# Output of a DFT surrogate for known or invented materials (not first-principles results)

IrZnBi (I4/mmm) by ML-r2SCAN => universal anisotropy index A^U 1.0
La3NbO7 (R3m, no. 160) by ML-r2SCAN => universal anisotropy index A^U 0.3